Estimated by a model fitted to DFT

Formula; Functional; Remark; Work per unit area to separate the interface into two free surfaces [J/m²]
F-43m VFeSb(110) on Pnma SrGd2O4(001); estimated r2SCAN+rVV10; -; 1.57
B2 TbZn(100) grown on cubic Rb2SnCl6(100); estimated r2SCAN+rVV10; this method failed a lab check: work of separation; 1.57
triclinic In4Sn3O12(001) grown on orthorhombic Sc2S3(001); estimated r2SCAN+rVV10; -; 1.44
P42/mnm RuO2(100) on Im-3m Mo(100); estimated r2SCAN+rVV10; -; 4.19
hexagonal Hf(10-10) grown on rhombohedral AgInO2(01-12); estimated r2SCAN+rVV10; this method failed a lab check: work of separation; 3.4
I4/mcm Cr5B3(101) on P-3m1 SnS2(0001); estimated r2SCAN+rVV10; this method failed a lab check: work of separation; 3.2
cubic LuRh2(110) grown on orthorhombic CsO(010); estimated r2SCAN+rVV10; this method failed a lab check: work of separation; 1.21
cubic BAs(110) grown on B1 KI(110); estimated r2SCAN+rVV10; -; 0.43
cubic PbSe(100) grown on orthorhombic In4Se3(010); estimated r2SCAN+rVV10; -; 0.21
413 MAX phase AlTi4N3(0001) grown on tetragonal SnO2(100); estimated r2SCAN+rVV10; this method failed a lab check: work of separation; 5.17
orthorhombic IrGe(001) grown on TiO2(101) (P42/mnm); estimated r2SCAN+rVV10; this method failed a lab check: work of separation; 1.01
Im-3m W(110) on I4/mcm Hf2Si(101); estimated r2SCAN+rVV10; -; 4.26
cubic LaRu2(100) grown on trigonal ZrSe2(0001); estimated r2SCAN+rVV10; this method failed a lab check: work of separation; 1.56
hexagonal MoSe2(0001) grown on tetragonal InGaSb2(100) [zincblende (110)]; estimated r2SCAN+rVV10; -; 0.26
hexagonal Sr(10-10) grown on tetragonal MoSi2(001); estimated r2SCAN+rVV10; -; 2.2
hexagonal Pt2Si3(0001) grown on tetragonal MgSiAs2(110); estimated r2SCAN+rVV10; this method failed a lab check: work of separation; 1.58